Values estimated by a neural network for real and hypothetical materials (not simulated directly):

formula & method & mass density (ρ) [g cm⁻³] \\
\hline
amorphous Al22.6Si15.7O54.3N7.4 & an ML model of a learned potential & 2.70 \\
amorphous Sc21.3Mg19.5Ti2.6O56.6 & an ML model of a learned potential & 3.56 \\
amorphous gallium-germanium-arsenic-sulfur (9 at.% Ga, 20 at.% Ge, 15 at.% As and 56 at.% S) & an ML model of a learned potential & 3.19 \\
amorphous Ga28.7Ti6.8Ta2.3O62.3 & an ML model of a learned potential & 4.59 \\
amorphous arsenic-sulfur (62 at.% As and 38 at.% S) & an ML model of a learned potential & 3.53 \\
amorphous Si43Mg30Sr27 oxide & an ML model of a learned potential & 3.24 \\
amorphous Y13.3Si11.4La8.1Ti4.1O63.1 & an ML model of a learned potential & 4.58 \\
amorphous Si30.7Mg5.4O58.2N5.8 & an ML model of a learned potential & 2.38 \\